Properties predicted by machine learning for materials that may not exist

amorphous Fe58Si19Zr23 / ML-r²SCAN (remark: a learned potential made the glass) / volumetric mass density 6.77 g/cc
melt-quenched amorphous hafnium silicon aluminum oxynitride (Hf$_{0.59}$Si$_{0.35}$Al$_{0.06}$O$_{0.924}$N$_{0.697}$) / ML-r2SCAN+rVV10 (remark: a learned potential made the glass) / volumetric mass density 7.29 g/cc
melt-quenched amorphous Ta$_{0.67}$Ba$_{0.24}$Hf$_{0.09}$O$_x$ / ML-r2SCAN+rVV10 (remark: a learned potential made the glass) / volumetric mass density 7.30 g/cc
amorphous Zn77In18Si5 oxide / ML-r2SCAN+rVV10 (remark: a learned potential made the glass) / volumetric mass density 5.68 g/cc